Ca2TiZn4Pt4 (space group I4/mmm) by ML-r2SCAN → reflectivity (550 nm) 58.3 %
orthorhombic LiTlThSe3 (space group Cmcm) by ML-r²SCAN+rVV10 → me*[001] 1.67 m_e
trigonal BaMg5P4 (space group P-3m1) by ML-r²SCAN+rVV10 → me*[001] 0.88 m_e
orthorhombic LaTa2In4 (space group Cmmm) by ML-r2SCAN → visible transmittance T_vis at a film thickness of 10 nm 21.7 %
hexagonal HMoSi (space group P-62m) by ML-r2SCAN → wavelength at the reflectance minimum 586 nm
hexagonal Ba3(BO3)(AsO4) (space group P63mc) by ML-r2SCAN → αh 8.4
rhombohedral PSnSe3 (space group R-3), T/K = 300 by ML-r²SCAN+rVV10 → frequency at 90% cumulative lattice thermal conductivity 85 1/cm
orthorhombic Ag2AlS3 (space group Fddd) by ML-r2SCAN → crystal binding energy relative to isolated atoms 3.58 eV/atom
monoclinic ZnY2PdN6 (space group P21/c) by ML-r²SCAN shifted to the HSE06 gap → refractive index in the long-wavelength limit 3.10
monoclinic Cs2Zn3Br8 (space group C2/m) by ML-r²SCAN+rVV10 shifted to the HSE06 gap → Abbe number 33.1
Y4Ga8CuIrRh2 (space group Amm2) by ML-r2SCAN → bulk resistivity × electron mean free path 18.0 ×10⁻¹⁶ Ω m²
P2O5/Al2O3-doped SiO2 glass (11.2 mol% P2O5 and 6.5 mol% Al2O3) by ML-r²SCAN+rVV10 (remark: a learned potential made the glass) → mean nearest-neighbour bond distance 1.613 Å
orthorhombic LaSbF6 (space group Amm2) by ML-r2SCAN → me*[001] 1.37 m_e
hexagonal Mn3GaN3 (space group P63/m) by ML-r²SCAN + SOC → SOC-corrected r2SCAN band gap 0.32 eV
triclinic Y23MgAg7O46 (space group P-1) by ML-r2SCAN → polaron mass for electrons 5.8 m_e
tetragonal CdMg2F6 (space group P42/mnm) by ML-r²SCAN and HSE06 → reflectance R (hν < Eg) 0.0320